Surrogate-model predictions

crystal  functional  remark  work of separation [J m⁻²]
R-3m Bi2Te2S(0001) on I41/amd CaCrO4(100)  surrogate r2SCAN+rVV10  -  0.29
Cmcm ZrSi2(010) on Cmcm AgCuS(010)  surrogate r2SCAN+rVV10  this method failed a lab check: work of separation  2.34
tetragonal Gd2BiO2 (001) on a cubic Ge (110) substrate  surrogate r2SCAN+rVV10  this method failed a lab check: work of separation  2.33
cubic ScPdSb (110) on a rhombohedral RbLaO2 (10-14) substrate  surrogate r2SCAN+rVV10  -  0.9